Machine-learning estimates, not calculations

| crystal | functional | remark | work of separation [J m-2] |
|---|---|---|---|
| Ca(100) on Ba$_{2}$TiO$_{4}$(001) | surrogate r²SCAN+rVV10 | this method failed a lab check: work of separation | 0.87 |
| Pm-3m ThRh3(110) on I-42d SiO2(100) | surrogate r²SCAN+rVV10 | this method failed a lab check: work of separation | 2.7 |
| V$_{3}$Ge(100) on Ag$_{3}$PS$_{4}$(100) | surrogate r²SCAN+rVV10 | this method failed a lab check: work of separation | 2.7 |
| ZrB$_{2}$(0001) on CaTiO$_{3}$(001) | surrogate r²SCAN+rVV10 | this method failed a lab check: work of separation | 2.65 |
| Hf(10$\bar{1}$1) on NbRu(110) | surrogate r²SCAN+rVV10 | - | 4.68 |
| Sn(110) on rhombohedral GeTe(11$\bar{2}$0) | surrogate r²SCAN+rVV10 | this method failed a lab check: work of separation | 0.7 |
| MoB$_{2}$(10$\bar{1}$4) on Ti(0001) | surrogate r²SCAN+rVV10 | - | 5.69 |
| cubic LaAlO$_{3}$(110) on GaSb(110) | surrogate r²SCAN+rVV10 | - | 0.55 |
| NiGe(011) on PtF$_{4}$(110) | surrogate r²SCAN+rVV10 | this method failed a lab check: work of separation | 2.01 |
| interface between Zr(0001) and ZrO$_{2}$(100) (polar orthorhombic hafnia type) | surrogate r²SCAN+rVV10 | this method failed a lab check: a work of adhesion's change between two substrates | 2.66 |
| V$_{3}$Si(110) on ZrGeO$_{4}$(001) | surrogate r²SCAN+rVV10 | this method failed a lab check: work of separation | 2.63 |
| interface between CuZn(110) and Al-terminated 211 MAX-type Ta$_{2}$AlC(0001) | surrogate r²SCAN+rVV10 | this method has passed no lab check, and failed one on pairs that react | 2.82 |